Estimated by a model fitted to DFT

- monoclinic ZrO2 (space group P21/c), complex of the O vacancy and a Mn interstitial: ML-HSE06 (remark: shallow levels aren't counted) thermodynamic +1/0 level above the valence band 4.04 eV
- 4H-SiC, pair made of vanadium at the Si position and Be at the Si position: surrogate hybrid DFT (HSE06) (remark: shallow levels aren't counted) ε(2−/3−) − E_v 3.12 eV
- wurtzite GaN, first-neighbour pair formed by the O interstitial and Zn on the Ga sublattice: estimated HSE06 (remark: shallow levels aren't counted) (-1/-3) level measured from the valence band maximum 3.16 eV
- monoclinic HfO2, B_Hf-Ca_Hf complex: ML-predicted HSE06 (remark: shallow levels aren't counted) thermodynamic -1/-3 level above the valence band 1.92 eV
- argutite (GeO2), Zn substituting for Ge with Cr at an interstitial site as its nearest neighbour: ML-estimated HSE06 (remark: shallow levels aren't counted) transition level above valence band (+2/+1) 0.33 eV
- bulk 2H-MoS2, first-neighbour pair formed by the Zn-on-Mo substitution and substitutional C on the S site: ML-HSE06 (remark: shallow levels aren't counted) ε(0/-1) referenced to the valence band edge 0.61 eV
- diamond (C), one Cl atom in an interstitial position in the first coordination shell of Hf substituting for C: surrogate HSE06 (remark: shallow levels aren't counted) ε(+1/0) − E_V 3 eV
- alpha-SnO (space group P4/nmm), Fe_Sn-N_O complex: ML-predicted HSE06 (remark: shallow levels aren't counted) ε(+1/0) − E_V 0.13 eV
- Hf0.5Zr0.5O2 in hafnia's polar orthorhombic form, with Hf and Zr in alternate (001) planes, single Fe atom replacing Zr paired with one Al atom in place of a host Zr atom at nearest-neighbour distance: ML-predicted HSE06 (remark: shallow levels aren't counted) ε(+2/+1) above the valence band maximum 0.41 eV
- diamond cubic Si (space group Fd-3m), 1NN complex of Se on the Si sublattice with Mo on the Si sublattice: ML-estimated HSE06 (remark: shallow levels aren't counted) thermodynamic charge transition level (+2/+1) from the valence band 0.69 eV
- zinc-blende GaSb, Ni on Ga's site next to Si on Sb's site: surrogate HSE06 (remark: shallow levels aren't counted) ε(-1/-2) above the valence band maximum 0.14 eV
- anatase (TiO2), In on Ti's site next to N on O's site: ML-HSE06 (remark: shallow levels aren't counted) ε(+6/+4) − E_V 1.51 eV
- θ-Al2O3, Y on Al's site next to interstitial Li: surrogate HSE06 (remark: shallow levels aren't counted) energy of the +1/-1 transition above the valence band top 6.03 eV
- ceria (CeO2) (space group Fm-3m), Ge_Ce-N_O pair: ML-estimated HSE06 (remark: shallow levels aren't counted) transition level above valence band (+4/+3) 1.34 eV
- 2H-WS2, Cl on S's site next to interstitial Co: ML-HSE06 (remark: shallow levels aren't counted) transition level above valence band (+2/+1) 0.6 eV
- w-AlN, C on Al's site next to Fe on Al's site: ML-HSE06 (remark: shallow levels aren't counted) transition level above valence band (+1/0) 2.6 eV
- zinc-blende ZnTe, Cl_Te-Sc_Zn pair: ML-HSE06 (remark: shallow levels aren't counted) +2/0 level, VBM-referenced 1.32 eV
- cubic Sc2O3 (space group Ia-3), Nb on Sc's site next to Si on O's site: estimated HSE06 (remark: shallow levels aren't counted) transition level for +1/0 relative to the VBM 3.15 eV
- bulk 2H-WSe2, Te atom occupying a Se site next to a H atom at an interstitial site: ML-estimated HSE06 (remark: shallow levels aren't counted) transition level above valence band (+1/0) 1.36 eV
- sinoite (Si2N2O), As_O-P_N complex: surrogate HSE06 (remark: shallow levels aren't counted) ε(-1/-3) referenced to the valence band edge 6.53 eV
- hexagonal La2O3, complex of a Cl_O substitution and Nb at a La site: ML-estimated HSE06 (remark: shallow levels aren't counted) thermodynamic +1/0 level above the valence band 4.69 eV
- zinc-blende GaAs (space group F-43m), In-on-Ga substitution with substitutional Cl on the As site as its nearest neighbour: surrogate HSE06 (remark: shallow levels aren't counted) thermodynamic +2/0 level above the valence band 0.89 eV
- zinc-blende InP, single Ag atom replacing In and one Be atom in place of a host In atom on neighbouring sites: surrogate HSE06 (remark: shallow levels aren't counted) transition level above valence band (0/-1) 0.14 eV
- hafnon (HfSiO4), vacancy of O next to a vacancy of Si: ML-estimated HSE06 (remark: shallow levels aren't counted) (+2/+1) level measured from the valence band maximum 1.51 eV
- tetragonal SrTiO3, P on Sr's site next to interstitial Sr: ML-estimated HSE06 (remark: shallow levels aren't counted) transition level above valence band (-1/-2) 3.38 eV
- crystalline InGaZnO4, with Ga and Zn ordered in rows, Sc_Zn-Se_O complex: ML-estimated HSE06 (remark: shallow levels aren't counted) +3/+2 charge-state transition energy above the VBM 0.57 eV